Predictions of a model fitted to DFT for known or invented materials (not simulated directly):

ErInAs4S4 (Cc, no. 9), (010) facet / ML-DFT (r2SCAN) (remark: 4f levels left out) / VBM depth below vacuum 5.4 eV
Li2CaSiS4 (I-42m, no. 121), (001) facet / ML-r²SCAN+rVV10 / VBM depth below vacuum 5.6 eV
BiBeCl4 (P4122, no. 91), (110) facet / ML-DFT (r2SCAN) / VBM depth below vacuum 7.0 eV
RbCa2FeN2 (P42/mnm, no. 136), (111) facet / ML-DFT (r2SCAN) / VBM depth below vacuum 2.0 eV
BaIn2O4 (Pnma, no. 62), (013) facet / ML-DFT (r2SCAN) / VBM depth below vacuum 4.9 eV
CsGd2SbTe2 (P-3m1, no. 164), (10-12) facet / ML-r²SCAN+rVV10 / VBM depth below vacuum 3.9 eV
dicalcium pyrophosphate (P-1, no. 2), (011) facet / ML-r²SCAN+rVV10 / VBM depth below vacuum 6.8 eV
Ba2H2O (Ibam), (110) surface / ML-DFT (r2SCAN) / VBM depth below vacuum 3.8 eV